Machine-learning estimates, not calculations

crystal  functional  remark  work of separation W_sep [J m-2]
Y2Si2O7 (111) (thortveitite type) with a Pd (111) overlayer  ML-r²SCAN+rVV10  this method failed a lab check: a work of adhesion's change between two substrates  0.94